Estimates for ideal, clean interfaces

formula  method  remark  work of separation [J/m²]
cubic lanthanum nitride (100)/tetragonal Ba3TiS5(001) stack  ML-estimated r2SCAN+rVV10  -  0.54
fcc palladium(111)/hexagonal magnesium telluride (10-10) stack  ML-estimated r2SCAN+rVV10  this method failed a lab check: work of separation  1.54
rhombohedral trinickel diselenide (10-11)/fcc gold(100) stack  ML-estimated r2SCAN+rVV10  -  1.49
monoclinic Ta2Se3(10-1)/β-Mn-type Mo3Al2C(100) stack  ML-estimated r2SCAN+rVV10  -  1.55
Heusler Co2FeSi(111)/D03 triiron aluminide (111) stack  ML-estimated r2SCAN+rVV10  -  5.99
Pt3Sn(111)/lead tungstate (001)  ML-estimated r2SCAN+rVV10  this method failed a lab check: a work of adhesion's change between two substrates  0.71
Pm-3m NdZn(100) on P63mc MoN(10-10)  ML-estimated r2SCAN+rVV10  -  3.19
hexagonal technetium(10-11)/orthorhombic Ba2ZnSb2(010) stack  ML-estimated r2SCAN+rVV10  this method failed a lab check: work of separation  1.71
R-3m LiPb(10-11) on Pm-3m LaPb3(100)  ML-estimated r2SCAN+rVV10  -  1.39
I4/mmm MoSi2(101) on Pbcn FeAl3Si2(110)  ML-estimated r2SCAN+rVV10  -  3.03
orthorhombic ScAlN2(100) [wurtzite (11-20)]/rock-salt magnesium oxide (100) stack  ML-estimated r2SCAN+rVV10  -  0.82
tetragonal Mn3Ga(001)/rhombohedral molybdenum disulfide (0001) stack  ML-estimated r2SCAN+rVV10  this method failed a lab check: work of separation  1.4
γ′-Cu3Al(001)/cubic zirconium nitride (100) stack  ML-estimated r2SCAN+rVV10  -  2.11
titanium(0001)/strontium oxide (110)  ML-estimated r2SCAN+rVV10  this method failed a lab check: a work of adhesion's change between two substrates  2.28
body-centered tetragonal indium(110)/hexagonal gallium nitride (0001)A stack  ML-estimated r2SCAN+rVV10  this method failed a lab check: work of separation  2.3
orthorhombic potassium triselenide (100)/monoclinic hafnium triselenide (10-1) stack  ML-estimated r2SCAN+rVV10  -  0.36
tetragonal dicobalt boride (110)/titanium disilicide (001) (Fddd) stack  ML-estimated r2SCAN+rVV10  -  4.68
Pm-3m ScPt(111) on P63/mcm Sc5Ge3(0001)  ML-estimated r2SCAN+rVV10  -  3.48
C2/m NbSb2(10-1) on Fm-3m Pt(111)  ML-estimated r2SCAN+rVV10  -  2.54
hexagonal nickel arsenide (10-11)/hexagonal YCuO2(10-10) stack  ML-estimated r2SCAN+rVV10  this method failed a lab check: work of separation  1.12
anti-ThCr2Si2-type Gd2BiO2(103)/orthorhombic Ti6Ge5(011) stack  ML-estimated r2SCAN+rVV10  -  2.26
B2 VTc(110)/cubic strontium titanate (100) stack  ML-estimated r2SCAN+rVV10  this method failed a lab check: work of separation  2.24
monoclinic Pd7Se2(100)/tetragonal titanium diantimonide (112) stack  ML-estimated r2SCAN+rVV10  -  2.61
hexagonal magnesium(10-10)/body-centered tetragonal indium(101) stack  ML-estimated r2SCAN+rVV10  -  1.19
Cmcm BaPdS2(110) on Pmc21 AlInN2(110) [wurtzite (10-10)]  ML-estimated r2SCAN+rVV10  -  1.11
hexagonal hafnium(0001)/α-B6O(0001) stack  ML-estimated r2SCAN+rVV10  this method failed a lab check: work of separation  4.83
rock-salt lithium hydride (100)/cubic ScNiSb(110) stack  ML-estimated r2SCAN+rVV10  -  0.72
magnesium(0001)/VSi-terminated trivanadium silicide (001)  ML-estimated r2SCAN+rVV10  this method has passed no lab check, and failed one on pairs that react  2.2
rock-salt holmium monosulfide (100)/monoclinic Ni3Sn4(001) stack  ML-estimated r2SCAN+rVV10  -  1.49
rock-salt sodium iodide (110)/cubic SiGe(110) stack  ML-estimated r2SCAN+rVV10  -  0.4
monoclinic tantalum diantimonide (001)/cubic scandium antimonide (100) stack  ML-estimated r2SCAN+rVV10  -  1.64
hexagonal zinc oxide (11-20)/orthorhombic lanthanum indate (110) stack  ML-estimated r2SCAN+rVV10  -  1.63